Learned estimates of DFT results (not first-principles results).

ML-r2SCAN meta-GGA gives the (010) face of Al₄BaO₇ (space group C2/c) (from the bulk band edges) an IP of 6.01 eV.